# ML estimates for materials that may not exist (not simulated directly)

With ML-r²SCAN with HSE06 band edges, we obtain for Fᵢ in YSrF₅ [C2/c, monoclinic] (remark: further charges may be stable) a (0/−1) CTL above the VBM of 2.34 eV.
Calculations on TaSi₂/ZnO(101̄0) with ML-r²SCAN yield an energy per unit interface area of 1.26 J m⁻².
Calculations on the cubic SrMg(100)/cubic CdTe(110) interface with ML-r²SCAN+rVV10 with HSE06 band edges (remark: this method failed a lab check) yield a barrier height Φ_Bn of 0.09 eV.
Calculations on the interchange of one O atom and one Au atom in AuAlO₃ [Pnma, orthorhombic] (charge: 0) with ML-r²SCAN yield an energy required to interchange two atoms on nearby lattice sites of 6.25 eV.
With ML-r²SCAN, we obtain for a-Ni₀.₆₅Ir₀.₁₇P₀.₁₈ (remark: a learned potential made the glass) a formation energy relative to the pure elements of -0.18 eV atom⁻¹.
With ML-r²SCAN, we obtain for V_O⁰ in Cs₂WO₈ [P2₁/c, monoclinic] (O-rich chemical potentials) a defect formation energy of 0.22 eV.
With ML-r²SCAN+rVV10 with HSE06 band edges, we obtain for tetragonal Ba₂PbO₄(001) on a cubic IrP₃(100) substrate a VBO (Ba₂PbO₄ − IrP₃) of -2.68 eV.
Calculations on amorphous Si26Ge28S37Te9 with ML-r²SCAN with HSE06's shift (remark: a learned potential made the glass; this method failed a lab check) yield a predicted band gap energy by the Tauc method of 1.14 eV.
With ML-r²SCAN+rVV10, we obtain for non-crystalline magnesium boron oxynitride (B/(Mg+B) = 0.36, N/(N+O) = 0.17) (remark: a learned potential made the glass) a formation energy relative to the pure elements of -2.50 eV atom⁻¹.
With ML-r²SCAN, we obtain for AlLaSeO₆ [P3̄1c, trigonal] an E_f of -2.36 eV atom⁻¹.
Calculations on the V(110)/corundum-type Ga₂O₃(112̄0) interface with ML-r²SCAN+rVV10 with HSE06 band edges yield a barrier height Φ_Bn of 0.20 eV.
Calculations on the trigonal Ni₂In₃(0001)/trigonal GaPO₄(0001) interface with ML-r²SCAN+rVV10 with HSE06 band edges (remark: this method failed a lab check) yield a barrier height Φ_Bn of 2.55 eV.
With ML-r²SCAN+rVV10, we obtain for non-crystalline Hf₀.₅₂Bi₀.₂₅Ta₀.₂₃O₁.₉₉ (remark: a learned potential made the glass) a modulus of elasticity in tension of 103 GPa.
Calculations on BiMg₂AgSe₄ [I4₁/amd, tetragonal] with ML-r²SCAN yield an electronic contribution to the dielectric constant from r2SCAN of 14.0.
With ML-r²SCAN and r²SCAN+rVV10, we obtain for C₆H₁₁NO₂ [P1̄, triclinic] a low-frequency dielectric constant of 3.62.
Calculations on CsCa2PuO5 [Immm] with ML-r²SCAN yield a predicted E_g of 1.22 eV.